Surrogate-model predictions for real and hypothetical materials (not first-principles results).

Crystal	Method	Remark	Result
P-4m2 AlInP2(100) [zincblende (110)] on F-43m ScPdSb(100)	ML-r2SCAN+rVV10 with HSE06 band edges	-	valence band step from ScPdSb to AlInP2 -1.3 eV
film of scandium(III) telluride (001) on copper aluminum diselenide (110)	ML-r2SCAN+rVV10 with HSE06 band edges	-	valence band step from CuAlSe2 to Sc2Te3 0.9 eV
P-3m1 SrMg2As2(0001) on C2221 Y3TaO7(110)	ML-r2SCAN+rVV10 with HSE06 band edges	-	valence band step from Y3TaO7 to SrMg2As2 3.3 eV
film of cubic carbon(100) on cubic praseodymium(III) oxide (110)	ML-r2SCAN+rVV10 with HSE06 band edges	4f levels left out	valence band step from Pr2O3 to C 1.6 eV
Pnma BiF3(010) on P41212 SiO2(001), fit 2	ML-r2SCAN+rVV10 with HSE06 band edges	-	valence band step from SiO2 to BiF3 0.1 eV
P21/c As2Se3(010) on I4/mmm Th2N2Te(102)	ML-r2SCAN+rVV10 with HSE06 band edges	-	valence band step from Th2N2Te to As2Se3 -1.2 eV
film of gold(III) oxide (110) on lithium iodide (110)	ML-r2SCAN+rVV10 with HSE06 band edges	-	valence band step from LiI to Au2O3 -0.3 eV
film of yttrium nitride (100) on magnesium stannide (110)	ML-r2SCAN+rVV10 with HSE06 band edges	-	valence band step from Mg2Sn to YN -1.3 eV
film of sodium iodide (100) on distrontium germanide (100)	ML-r2SCAN+rVV10 with HSE06 band edges	-	valence band step from Sr2Ge to NaI -3.5 eV
film of AlInAs2(100) [zincblende (110)] on molybdenum diselenide (0001)	ML-r2SCAN+rVV10 with HSE06 band edges	-	valence band step from MoSe2 to AlInAs2 0.1 eV
film of Zn2PN3(100) on cubic cadmium selenide (100), fit 3	ML-r2SCAN+rVV10 with HSE06 band edges	-	valence band step from CdSe to Zn2PN3 -0.4 eV
film of lead selenide (100) on trigonal germanium dioxide (10-10)	ML-r2SCAN+rVV10 with HSE06 band edges	-	valence band step from GeO2 to PbSe 3.6 eV
film of cubic germanium telluride (110) on NaHoS2(10-14)	ML-r2SCAN+rVV10 with HSE06 band edges	4f levels left out	valence band step from NaHoS2 to GeTe 1.8 eV
Fm-3m BaF2(110) on P4/ncc Sr3SiO5(101)	ML-r2SCAN+rVV10 with HSE06 band edges	-	valence band step from Sr3SiO5 to BaF2 -3.6 eV
film of hexagonal cadmium sulfide (11-20) on Zn2PN3(100)	ML-r2SCAN+rVV10 with HSE06 band edges	-	valence band step from Zn2PN3 to CdS 0.1 eV
film of cuprous oxide (111) on rhombohedral gallium oxide (0001)	ML-r2SCAN+rVV10 with HSE06 band edges	-	valence band step from Ga2O3 to Cu2O 2.3 eV